# ML estimates for materials that may not exist

[ML-r²SCAN] tetragonal Zn4VSc (I-4m2): enthalpy of formation = -0.22 eV atom⁻¹
[ML-HSE] tetragonal InLa4As5 (I4/m): predicted bandgap energy = 0.00 eV